monolayer ZrSe2 on Sb(01-12) by ML-r2SCAN+rVV10 with HSE06 band edges (remark: this method failed a lab check) => electron barrier 0.2 eV
monolayer WSSe (Se side down) on Cu3Au(111) by ML-r2SCAN+rVV10 with HSE06 band edges (remark: this method failed a lab check) => electron barrier 0.9 eV
Cr(110) contact to monolayer InSe by ML-r2SCAN+rVV10 with HSE06 band edges (remark: this method failed a lab check) => electron barrier 0.9 eV
NiSi$_{2}$(111) contact to monolayer WSSe (S side down) by ML-r2SCAN+rVV10 with HSE06 band edges (remark: this method failed a lab check) => electron barrier 0.5 eV
MoSi$_{2}$(110) contact to monolayer MoSSe (Se side down) by ML-r2SCAN+rVV10 with HSE06 band edges (remark: this method failed a lab check) => electron barrier 0.7 eV
TaSe$_{2}$ contact to monolayer WSi$_{2}$N$_{4}$ by ML-r2SCAN+rVV10 with HSE06 band edges (remark: this method failed a lab check) => electron barrier 2.3 eV
Pb(100) contact to monolayer Bi$_{2}$Se$_{3}$ by ML-r2SCAN+rVV10 with HSE06 band edges (remark: this method failed a lab check) => electron barrier -0.8 eV
Al(100) contact to monolayer WSSe (Se side down) by ML-r2SCAN+rVV10 with HSE06 band edges (remark: this method failed a lab check) => electron barrier 1.1 eV
Ag(111) contact to monolayer ZrS$_{2}$ by ML-r2SCAN+rVV10 with HSE06 band edges (remark: this method failed a lab check) => electron barrier 0.3 eV
As(01$\bar{1}$2) contact to monolayer PdSe$_{2}$ by ML-r2SCAN+rVV10 with HSE06 band edges (remark: this method failed a lab check) => electron barrier 0.9 eV
Tl(10$\bar{1}$0) contact to monolayer WSSe (Se side down) by ML-r2SCAN+rVV10 with HSE06 band edges (remark: this method failed a lab check) => electron barrier 0.6 eV
monolayer WSi2N4 on Ru(10-11) by ML-r2SCAN+rVV10 with HSE06 band edges (remark: this method failed a lab check) => electron barrier 0.6 eV